Estimated by a model fitted to DFT

{"formula": "Fm-3m PbSe(110) on P213 FeSi(110)", "xc": "ML-predicted r²SCAN+rVV10", "work of separation [J/m²]": 1.62}
{"formula": "tetragonal Zr2Ni(101) grown on tetragonal PrOI(001)", "xc": "ML-predicted r²SCAN+rVV10", "remark": "this method failed a lab check: work of separation", "work of separation [J/m²]": 0.55}
{"formula": "Fm-3m CdF2(110) on Pa-3 RuS2(100)", "xc": "ML-predicted r²SCAN+rVV10", "work of separation [J/m²]": 0.91}
{"formula": "orthorhombic PtO2(010) grown on orthorhombic SrSnO3(001)", "xc": "ML-predicted r²SCAN+rVV10", "work of separation [J/m²]": 3.02}
{"formula": "cubic NaCl(100) grown on emplectite BiCuS2(001)", "xc": "ML-predicted r²SCAN+rVV10", "work of separation [J/m²]": 0.24}
{"formula": "CsCl-type TiRe(110) grown on monoclinic Pd5B2(201)", "xc": "ML-predicted r²SCAN+rVV10", "work of separation [J/m²]": 4.53}
{"formula": "hexagonal Be(0001) grown on orthorhombic Ba2ZnSb2(010)", "xc": "ML-predicted r²SCAN+rVV10", "remark": "this method failed a lab check: work of separation", "work of separation [J/m²]": 0.95}